The following values are all machine-learning estimates of the named functional's results, rather than calculations or measurements. Some random noise has been added.

System: SiGe, ordered as zinc blende (the real alloy is random) containing substitutional Ga on the Ge site and Na substituting for Ge as nearest neighbours (remark: all defects neutral); functional: estimated HSE06; defect-pair binding energy: 0.9 eV.
We report the estimated HSE06 binding energy (cost of moving the two defects far apart, all species neutral) for an interstitial Pt atom in the first coordination shell of substitutional Cr on the Ge site in Ge as 1.3 eV.
In the estimated HSE06 description of a defect pair in SiGe (F-43m) with the Ta-on-Ge substitution next to Li occupying one Si site, the neutral-pair binding energy (positive when the pair is more stable than its separate neutral parts) is 2.8 eV.
Using estimated HSE06, we find that the complex binding energy (sum of the two neutral formation energies minus that of the neutral pair) for the Fe_Si substitutional defect and a single Mn interstitial side by side in SiGe (F-43m) is 2.2 eV.
In estimated HSE06, the pairing energy (isolated neutral defects minus neutral pair, positive if bound) associated with Ni at a site normally held by Ge and the Nb interstitial on neighbouring sites in SiGe, ordered as zinc blende (the real alloy is random) is 1.9 eV.
The short answer is that the estimated HSE06 total association energy (energy released when the vacancy and all dopants come together, all species neutral) for a cluster of two B and two Ge substituted next to a vacancy in Si (Fd-3m) is 2.38 eV.
The entry for the defect in Ge (Fd-3m) made by adding W at an interstitial site to a cluster of one In substituted next to a vacancy (remark: all defects neutral) records the estimated HSE06 binding energy of the added interstitial as about 2.8 eV.
For the defect in Si made by adding Ag at an interstitial site to a vacancy whose nearest neighbours include two Ga, we find the estimated HSE06 trapping energy (energy released when the neutral cluster binds one more neutral interstitial) to be 3.9 eV.
With the estimated HSE06 functional, the complex binding energy (sum of the two neutral formation energies minus that of the neutral pair) for a single Na interstitial as a nearest neighbour of substitutional Cl in silicon works out to 2.05 eV.
Here the neutral-state binding energy for one Ru atom in place of a host Ge atom and the B_i defect in adjacent positions in the SiGe, ordered as zinc blende (the real alloy is random) lattice is given by estimated HSE06 as about 1.8 eV.
